Estimates, from a fitted model

compound | ML-estimated volume per atom [Å³]
Er2TeO6: 12.83
Zn2CdTa2O8: 12.46
ScVH5CO4F: 9.61
NiH9C5N3I2: 13.40
Ba3Ge2P4: 28.5
K3InP2: 31.5
BAsH4O2: 10.92
Cu6Sb5Br7: 25.7
GdCs3C3O9: 17.31
P21/c Sr2Pd(OAg)8: 15.08
monoclinic MgYNa2F7 (C2/c, No. 15): 12.77
Ce2Ag6Ir3: 18.78
Mg6H11AlCl2O: 11.53
Cs3Nd3Lu2S9: 28.9
Ca0.98Sr1.02RuO4: 13.16
ZrRb4O4: 22.7
NdSbS2Br2: 27.1
SrYb2Te2S2O14: 14.24
NdH7Ru2SO8: 9.87
monoclinic Cs2KFeC6Ga6 (P21/c, No. 14): 20.3
PdNdCa: 27.8
CeAg1.7Cu0.3Ge2: 19.93
Ag3NdCs2I8: 40.7
HgV2S6: 19.58
Mo2AgErO8: 13.37
Mo4Y4Pr4C13: 14.77
Fe2Rb2B2O7: 15.00
NaPrY0.2P1.8S6: 22.5
NdBaAgO9Si3: 14.39
NaPdHg: 20.0
BaYbErCuSe5: 25.0
CuSe1.88Te0.12Tl: 25.3